Surrogate-model predictions

| compound | space group | system | functional | result |
|---|---|---|---|---|
| m-ZrO2 | - | N interstitial next to C at a site normally held by O | ML-estimated HSE06 | binding energy for E_F pinned at the host's own trapped hole's level -2.75 eV |
| 4H-SiC | - | Mg substituting for Si paired with interstitial N | ML-HSE06 | binding energy (attraction positive) for Mg_Si(0) + N_i(+1) → Mg_Si–N_i(+1) 2 eV |
| fluorite CaF2 | - | complex of substitutional Zr on the Ca site and one C atom in place of a host F atom at nearest-neighbour separation | ML-predicted HSE06 | complex binding energy for total charge +2 1.44 eV |
| diamond cubic Si | Fd-3m | Pd at a site normally held by Si and Pt on the Si sublattice side by side | ML-predicted HSE06 | binding energy of the complex formed via Pd_Si(-1) + Pt_Si(-1) → Pd_Si–Pt_Si(-2) 1.02 eV |
| wurtzite GaN | P63mc | nearest-neighbor pair of a Se atom occupying a N site and C at a Ga site | ML-HSE06 | pair binding energy at total charge 0 1.29 eV |
| diamond | - | one Sn atom in place of a host C atom with a single Mo atom replacing C as its nearest neighbour | ML-HSE06 | binding energy evaluated at the valence band's top -0.59 eV |
| zinc-blende SiGe | - | As on the Si sublattice as a nearest neighbour of N on the Si sublattice, an ordered alloy | ML-estimated HSE06 | binding energy (positive if they attract) (between neutral defects) 0.9 eV |
| zinc-blende ZnTe | - | nearest-neighbor pair of a Zn vacancy and a V_Te vacancy | ML-HSE06 | charge-conserving binding energy for v_Te(+2) + v_Zn(-2) → v_Te–v_Zn(0) 1.7 eV |
| theta-Al2O3 | C2/m | one As atom in place of a host O atom paired with the Hf_Al substitutional defect at nearest-neighbour distance | ML-estimated HSE06 | neutral-state association energy 3.37 eV |
| rhombohedral LaAlO3 | - | Zn occupying one Al site directly beside substitutional Ga on the La site | estimated HSE06 | energy gain upon Ga_La(+1) + Zn_Al(+1) → Ga_La–Zn_Al(+2) 0.44 eV |
| zinc-blende AlAs | - | Hf substituting for Al with W occupying one Al site as its nearest neighbour | surrogate HSE06 | complex binding energy, Hf_Al(+1) + W_Al(-1) → Hf_Al–W_Al(0) 0.65 eV |
| polar orthorhombic HfO2 | - | Ti_Hf-Be_i pair | ML-HSE06 | pair binding energy (Ti_Hf(-1) + Be_i(0) → Ti_Hf–Be_i(-1)) 0.38 eV |
| zinc-blende GaAs | F-43m | Se_As-Li_i complex | estimated HSE06 | energy lowering upon pairing, Se_As(+1) + Li_i(+1) + 2 e⁻ → Se_As–Li_i(0) -0.12 eV |
| tetragonal SrTiO3 | - | substitutional F on the O site immediately neighbouring the S_O substitutional defect | estimated HSE06 | equilibrium binding energy at mid-gap 0 eV |
| HfZrO4 | Pc | Cd_Hf-Ga_O complex, an ordered alloy | ML-estimated HSE06 | binding energy for Cd_Hf(-2) + Ga_O(-1) → Cd_Hf–Ga_O(-3) 0.34 eV |
| zircon, ZrSiO4 | - | nearest-neighbor pair of Sn in place of one Zr atom and a Mg_Si substitution | ML-HSE06 | binding energy (attraction positive) for Mg_Si(-1) + Sn_Zr(0) → Mg_Si–Sn_Zr(-1) 0.38 eV |
| rutile TiO2 | P42/mnm | Ca on Ti's site next to S on O's site | estimated HSE06 | binding energy (positive if they attract) (between neutral defects) 2.43 eV |
| tetragonal rutile SnO2 | - | Fe_Sn-V_Sn pair | ML-predicted HSE06 | complex binding energy, Fe_Sn(+1) + v_Sn(0) → Fe_Sn–v_Sn(+1) 1.03 eV |
| rutile GeO2 | - | Ga on Ge's site next to interstitial Li | ML-HSE06 | binding energy of the complex formed via Ga_Ge(-1) + Li_i(+1) → Ga_Ge–Li_i(0) 0.53 eV |
| cubic GaP | - | Ta_Ga-Zn_Ga complex | surrogate HSE06 | neutral binding energy 1.74 eV |
| wurtzite AlN | P63mc | Sn on the Al sublattice and Nb on the Al sublattice on neighbouring sites | surrogate HSE06 | binding energy (Fermi level at the conduction band's bottom) 0.79 eV |
| c-BN | - | F_N-Mg_B complex | estimated HSE06 | pair binding energy for a Fermi level at the valence band's top 2.61 eV |
| c-In2O3 | - | nearest-neighbour configuration of the Ca_In substitutional defect and one Li atom in place of a host In atom | ML-HSE06 | binding energy at E_F = the conduction band's bottom -0.73 eV |
| beta-Ga2O3 | C2/m | one Al atom in place of a host Ga atom and Mo on the Ga sublattice on neighbouring sites | ML-predicted HSE06 | complex binding energy for total charge +3 -0.08 eV |
| sinoite (Si2N2O) | - | substitutional As on the N sublattice next to a Si vacancy | ML-predicted HSE06 | binding energy of the complex formed via As_N(0) + v_Si(-1) → As_N–v_Si(-1) 4.94 eV |
| MgO | Fm-3m | nitrogen on the oxygen site paired with a Mn_i interstitial | estimated HSE06 | complex binding energy with E_F at the valence band's top -0.88 eV |
| In0.5Ga0.5As, with In and Ga in alternate (001) planes (the real alloy is mostly random) | - | first-neighbour pair formed by Zn occupying one Ga site and the Cd-on-Ga substitution | estimated HSE06 | neutral binding energy -0.02 eV |
| bulk 2H-WS2 | - | single Br atom replacing S as a nearest neighbour of an empty W lattice site | estimated HSE06 | binding energy when E_F lies at the conduction band's bottom 2.2 eV |
| hexagonal La2O3 | - | Mn-on-La substitution as a nearest neighbour of one F atom in an interstitial position | ML-HSE06 | binding energy (positive if they attract) (Mn_La(+1) + F_i(0) → Mn_La–F_i(+1)) 0.67 eV |
| InGaZnO4 | P2/m | vacancy of Ga next to interstitial O, an ordered alloy | surrogate HSE06 | binding energy (Fermi level at the valence band's top) 2.69 eV |
| α-quartz SiO2 | - | silver substitutional on silicon paired with a vanadium interstitial | surrogate hybrid DFT (HSE06) | binding energy Eb (neutral defects, isolated defects minus complex) 8.02 eV |
| germanium | - | interstitial O and an interstitial O atom on neighbouring sites | estimated HSE06 | fixed-charge binding energy for O_i(0) + O_i(0) → O_i–O_i(0) 0.6 eV |